Properties predicted by machine learning for real and hypothetical materials (not calculations).

Within ML-r2SCAN+rVV10, CsRb2LaMgS5 in R-3m (at 300 K) is found to have a phonon thermal conductivity of the isotopically pure crystal of 1.31 W m-1 K-1.
Within ML-r2SCAN+rVV10 with HSE06 band edges, lithium fluoride (110) with a rhodium(001) overlayer is found to have an Ec − EF at the interface of 6.23 eV.
silica(101) (P4₃2₁2) deposited on tetragonal bismuth oxyfluoride (001) was studied in ML-r2SCAN+rVV10 with HSE06 band edges, where its hole barrier from SiO₂ into BiOF equals -1.13 eV.
crystalline MoAuC₂/a-HfO₂, with 4.5 O/nm² at the interface was studied in ML-r2SCAN (remark: a learned potential made the glass; this method failed a lab check), where its effective workfunction Φ_eff equals 4.52 eV.